Calculated results with some random noise added

monoclinic HfO2, interstitial H in the first coordination shell of the S_O substitutional defect; approximate HSE06 (remark: S_O–H_i(+7) is lower with its parts further apart; S_O–H_i(+7) may not be converged; the host may rearrange around S_O(+6); S_O(+6) may not be converged; a level of S_O–H_i may be missing); binding energy for S_O(+6) + H_i(+1) → S_O–H_i(+7) -1.16 eV